Machine-learning estimates, not calculations

compound & functional & work of separation [J m⁻²] \\
\hline
cubic ScPt3(111)/monoclinic NbSb2(10-1) junction & ML-estimated r²SCAN+rVV10 & 2.2 \\